# Approximate values from a learned model (not calculations)

| crystal | space group | case | theory | remark | result |
|---|---|---|---|---|---|
| amorphous silicon yttrium strontium oxynitride (Si₀.₄₄Y₀.₃₅Sr₀.₂₁O₁.₁₇₅N₀.₂₉₄) | - | - | ML-HSE | a learned potential made the glass | estimated bandgap energy with band tails included 4.30 eV |
| SnPt₂K₂ | P2/m, no. 10 | - | ML-r²SCAN | - | ρ(300 K) 35.0 micro-ohm cm |
| PdCoO₂/3C-SiC(001) contact | - | - | ML-r²SCAN | - | interface energy -2.79 J m-2 |
| In(101) contact on LiO(112̄0) | - | - | ML-r2SCAN+rVV10 with HSE06 band edges | this method failed a lab check | n-type SBH 1.37 eV |
| amorphous W33Ga30Ge13S24 | - | - | an ML model of a learned potential | - | density 5.28 g/cm3 |
| In₀.₄₃₇₅Ga₀.₅₆₂₅As₀.₉₃₇₅Sb₀.₀₆₂₅/In₀.₅₆₂₅Al₀.₁₂₅Ga₀.₃₁₂₅P interface on a (001) InP substrate | - | - | ML-HSE06+SOC | this method failed a lab check | barrier height for electrons going from the first layer to the second layer 0.56 eV |
| Ba3Al3In4N9 | P21/c | (11-1) surface | an ML model of the study of adsorption in HSE06+D4 (starting from r2SCAN+rVV10's structures) | - | sulfur adsorption energy E_ads at the HSE06-D4 level -1.56 eV |
| NaNbO₃/Sr₀.₅Pb₀.₅Hf₀.₅Ti₀.₅O₃ interface on a (001) AgNbO₃ substrate | - | - | an ML model of a dielectric-dependent hybrid+SOC | this method failed a lab check | barrier height for electrons going from the first layer to the second layer 1.06 eV |
| AgCdInS3 | Cm | (100) surface | an ML model of the study of adsorption in HSE06 (starting from r2SCAN's structures) | - | DFT-HSE06 adsorption energy of atomic sulfur 0.85 eV |
| AlSnMn₂Hf₄ (201) | P4/mmm, no. 123 | - | ML-r²SCAN | - | specific surface energy 1.74 J m-2 |
| yttrium oxytelluride | I4/mmm, no. 139 | - | ML-DD-RSH-CAM with spin-orbit coupling | - | estimated Eg 1.89 eV |
| V₉Ta₃B₄O₃₆ (001) | P2₁/m, no. 11 | from the bulk band edges | ML-HSE | - | ionization energy 9.42 eV |
| CdSe₁₋ₓTeₓ (x = 0.8125)/HgₓMg₁₋ₓTe (x = 0.4375) interface on a (001) In₀.₈₇₅Ga₀.₁₂₅Sb substrate | - | - | ML-HSE06+SOC | this method failed a lab check | barrier height for holes going from the first layer to the second layer 0.06 eV |
| hexagonal MoTe₂(0001) grown on RbBr(100) | - | - | ML-r2SCAN+rVV10 | this method failed a lab check | work of separation (WoS) 0.22 J m-2 |
| Si₁₋ₓGeₓ (x = 0.90625)/GaAs₁₋ₓPₓ (x = 0.3125) interface on a (110) GaAs substrate | - | - | ML-HSE06+SOC | this method failed a lab check | barrier height for electrons going from the first layer to the second layer 0.13 eV |
| Ba3Lu4O9 | R-3m | - | ML-r2SCAN0 | - | high-frequency dielectric constant 3.62 |
| KTaₓNb₁₋ₓO₃ (x = 0.75)/PbGeO₃ interface on a (001) SrTiO₃ substrate | - | - | an ML model of a dielectric-dependent hybrid+SOC | this method failed a lab check | barrier height for electrons going from the first layer to the second layer -1.74 eV |
| Co₇Mn₃Dy₂ (0001) | P3m1, no. 156 | - | ML-r²SCAN | - | vacuum work function 2.92 eV |
| CuLuCaSe₃ | Cmcm, no. 63 | - | ML-HSE | - | high-frequency dielectric constant 6.65 |
| chalcopyrite CuBTe₂ (101) | - | - | ML-r²SCAN | - | specific surface energy 0.42 J m-2 |
| a-Se₀.₄₆As₀.₃₅Ga₀.₁₉ | - | - | ML-HSE | a learned potential made the glass | estimated Eg (without band tails) 2.03 eV |
| BiPd₂Sr₈ | C2/m, no. 12 | - | ML-r²SCAN | - | free-carrier plasma frequency 1.83 eV |
| molybdenum | Im3̄m, no. 229 | dilute Fe impurity | ML-r²SCAN | - | E_sol relative to the pure solute element 0.61 eV |
| ruthenium monoboride (111) | Cmcm, no. 63 | - | an ML model of the study of adsorption in HSE06+D4 (starting from r2SCAN+rVV10's structures) | - | sulfur adsorption energy E_ads at the HSE06-D4 level -1.83 eV |